Values estimated by a neural network for possibly hypothetical materials (not first-principles results).

* BiCoSe (P213): ML-r2SCAN+rVV10 energy of formation -0.15 eV/atom
* As$_2$Cs$_6$Mg$_3$Sb$_3$Tl$_3$ (R3m): ML-r2SCAN+rVV10 energy of formation -0.55 eV/atom
* Nb$_{11}$Ir intermetallic (Immm): ML-r2SCAN energy of formation -0.14 eV/atom
* Ge$_3$O$_{17}$Pa$_2$Si$_3$ (Cmmm): ML-HSE06 energy of formation -2.60 eV/atom
* Ir$_4$SrO$_2$ (iridium strontium oxide) (Cmcm): ML-PBEsol energy of formation -0.78 eV/atom
* Mg$_3$Cr$_3$ReSi$_2$ (magnesium chromium rhenium silicide) (I4mm): ML-r2SCAN energy of formation -0.04 eV/atom
* CdH$_6$O$_6$Te$_3$ (C2/c): ML-r2SCAN+rVV10 energy of formation -0.91 eV/atom
* MgHfZr$_2$N$_4$ (magnesium hafnium zirconium nitride) (P2/m): ML-r2SCAN energy of formation -1.79 eV/atom
* As$_4$Ba$_3$In$_6$Mg$_6$P$_6$ (Cmmm): ML-r2SCAN energy of formation -0.77 eV/atom
* Cu2ZnGa (Pmmn): ML-r2SCAN energy of formation -0.09 eV/atom
* Mg$_3$In$_2$Te$_6$ (magnesium indium telluride) (R3): ML-HSE06 energy of formation -0.76 eV/atom
* La4IrSn8 (Pmm2): ML-r2SCAN energy of formation -0.71 eV/atom